Estimates for ideal, clean interfaces

interface between Be (0001) and PdSi (011) (MnP type) | estimated r²SCAN+rVV10 (remark: this method has passed no lab check, and failed one on pairs that react) | work of separation W_sep 2.24 J/m2
F-43m AlP(110) on F-43m GaAs(100) | estimated r²SCAN+rVV10 | work of separation W_sep 1.33 J/m2
P63mc InN(10-10) on Pmc21 AlInN2(100) [wurtzite (11-20)] | estimated r²SCAN+rVV10 | work of separation W_sep 1.99 J/m2
cubic Ni3Ge (110)/tetragonal ZnP2 (001) interface | estimated r²SCAN+rVV10 (remark: this method failed a lab check: work of separation) | work of separation W_sep 2.83 J/m2
cubic Na (110)/hexagonal GaS (0001) interface | estimated r²SCAN+rVV10 (remark: this method failed a lab check: work of separation) | work of separation W_sep 0.5 J/m2
orthorhombic Ti3B4 (001)/cubic RuAl (110) interface | estimated r²SCAN+rVV10 | work of separation W_sep 4.19 J/m2
tetragonal Ti5Te4 (100)/cubic LaS (100) interface | estimated r²SCAN+rVV10 | work of separation W_sep 0.51 J/m2
hexagonal MoP (10-10)/cubic GaAs (100) interface | estimated r²SCAN+rVV10 (remark: this method failed a lab check: work of separation) | work of separation W_sep 1.23 J/m2
I41/amd Mo2N(001) on R-3m KNdTe2(10-14) | estimated r²SCAN+rVV10 (remark: this method failed a lab check: work of separation) | work of separation W_sep 1.16 J/m2
cubic Sr3SnO (110)/tetragonal Ba2HfS4 (110) interface | estimated r²SCAN+rVV10 (remark: this method failed a lab check: work of separation) | work of separation W_sep 0.86 J/m2
cubic NdHg (100)/tetragonal Ca4Sb2O (001) interface | estimated r²SCAN+rVV10 (remark: this method failed a lab check: work of separation) | work of separation W_sep 1.12 J/m2
I4/mmm NbGa3(112) on Cmc21 MoP2(010) | estimated r²SCAN+rVV10 | work of separation W_sep 1.87 J/m2
F-43m GaSb(100) on Fm-3m MgO(100) | estimated r²SCAN+rVV10 | work of separation W_sep 0.62 J/m2
rhombohedral InF3 (01-12)/tetragonal AlGaAs2 (100) [zincblende (110)] interface | estimated r²SCAN+rVV10 | work of separation W_sep 1.36 J/m2
orthorhombic YGe3 (001)/cubic YSe (100) interface | estimated r²SCAN+rVV10 | work of separation W_sep 1.57 J/m2
rhombohedral Bi (01-12)/orthorhombic Pd3Te2 (110) interface | estimated r²SCAN+rVV10 | work of separation W_sep 1.27 J/m2
rhombohedral Ti8C5 (01-12)/cubic Li (110) interface | estimated r²SCAN+rVV10 | work of separation W_sep 1.55 J/m2
orthorhombic IrSi (101)/cubic TmIn3 (100) interface | estimated r²SCAN+rVV10 | work of separation W_sep 2.59 J/m2
cubic Al (110)/hexagonal YGa2 (0001) interface | estimated r²SCAN+rVV10 | work of separation W_sep 2.16 J/m2
orthorhombic Pd3S (001)/orthorhombic PtSi (011) interface | estimated r²SCAN+rVV10 | work of separation W_sep 2.82 J/m2
R-3c GaF3(0001) on R-3c CaCO3(0001) | estimated r²SCAN+rVV10 | work of separation W_sep 1.46 J/m2
monoclinic TaS3 (10-2)/tetragonal NbTe4 (100) interface | estimated r²SCAN+rVV10 | work of separation W_sep 0.21 J/m2
P63/mcm Zr5Si3(10-10) on Pnma CaTiO3(001) | estimated r²SCAN+rVV10 (remark: this method failed a lab check: work of separation) | work of separation W_sep 2.31 J/m2
Pm-3m ScF3(110) on Fd-3m Lu2Ti2O7(110) | estimated r²SCAN+rVV10 | work of separation W_sep 0.96 J/m2